# Output of a DFT surrogate for possibly hypothetical materials (not calculations)

RuO2(110) contact to ML Bi2Se3 | ML-r2SCAN+rVV10 with HSE06 band edges (remark: this method failed a lab check) | electron Schottky barrier -0.09 eV
ErPt2/Si(100) Schottky junction, with Se segregation | ML-DFT-r2SCAN | interface energy E_int 0.03 J m-2
Si29.8Ca12.8O27.6N29.9 glass | ML-DFT-r2SCAN (remark: a learned potential made the glass) | static relative permittivity 9.5
CrCoIr2 (space group Amm2) | ML-r2SCAN, from the Fermi surface | average plasma frequency ωp 3.99 eV
Re (space group P63/mmc), dilute Rh impurity | ML-DFT-r2SCAN | solution energy referenced to the solute's elemental chemical potential -0.47 eV
Tl2S5 (space group P212121) | ML-r2SCAN+rVV10 | electron effective mass m* 1.19 m_e
Sn21.7Zn12.2Al4.2O61.9 glass | ML-r2SCAN+rVV10 (remark: a learned potential made the glass) | formation energy per atom (E_form) -1.85 eV per atom
CsTiTe2 (space group R-3m), (0001) facet | an ML model of the study of adsorption in HSE06+D4 (starting from r2SCAN's structures) | H adsorption energy (HSE06+D4) 0.13 eV
MgCd3Te4 (space group I-42m), (112) facet | ML-DFT-r2SCAN | E_vac − E_VBM 5.67 eV
Cu2MgGeTe4 (space group I-42m), antimony replacing germanium | ML-r2SCAN+rVV10 with HSE06 band edges (remark: further charges may be stable) | charge-state transition level (+/0) referenced to the VBM 0.46 eV
Zr7TaTi14Zn8Ru2C8 (space group P-43m) | ML-DFT-r2SCAN | B0 158 GPa
Sr3In2As4 (space group C2/c), interstitial indium | ML-r2SCAN+rVV10 with HSE06 band edges (remark: further charges may be stable) | charge-state transition level (+/0) referenced to the VBM 1.12 eV